Surrogate-model predictions

| Compound | Symmetry | System | Theory | Remark | Result |
|---|---|---|---|---|---|
| h-BN | No. 194 | chlorine replacing nitrogen neighboring a cobalt interstitial defect | estimated HSE06 | shallow levels aren't counted | transition level ε(+3/+4) measured from the VBM 0.26 eV |
| GaN | P63mc | P migration by the interstitial mechanism, wurtzite, charge +1 | ML-r2SCAN | - | migration barrier 1.3 eV |
| polar orthorhombic HfO$_{2}$ | No. 29 | molybdenum replacing hafnium neighboring tellurium replacing oxygen | estimated HSE06 | shallow levels aren't counted | transition level ε(+1/+2) measured from the VBM 2.88 eV |
| m-ZrO$_{2}$ | - | boron replacing zirconium neighboring titanium replacing zirconium | ML-HSE06 | shallow levels aren't counted | transition level ε(−1/0) measured from the VBM 1.04 eV |
| 2H-WSe2 | P63/mmc | Al on W's site next to Sc on W's site | estimated HSE06 | - | complex binding energy (energy cost of separating the pair) for Fermi energy at mid-gap 0.03 eV |
| rutile GeO2 | P42/mnm | F on O's site next to Fe on Ge's site | ML-predicted HSE06 | - | complex binding energy (energy cost of separating the pair) for F$_{\mathrm{O}}^{+1}$ + Fe$_{\mathrm{Ge}}^{0}$ ⇌ (F$_{\mathrm{O}}$-Fe$_{\mathrm{Ge}}$)$^{+1}$ 0.28 eV |
| Ga$_{2}$O$_{3}$ | No. 12 | migration of the vanadium interstitial, β-phase, 2+ charge state | estimated r2SCAN | - | migration barrier 0.82 eV |
| zinc-blende SiGe | - | silicon vacancy neighboring a beryllium interstitial defect, ordered arrangement of the alloy atoms | ML-HSE06 | - | complex binding energy (energy cost of separating the pair) for V$_{\mathrm{Si}}^{-1}$ + Be$_{\mathrm{i}}^{+2}$ ⇌ (V$_{\mathrm{Si}}$-Be$_{\mathrm{i}}$)$^{+1}$ 1.87 eV |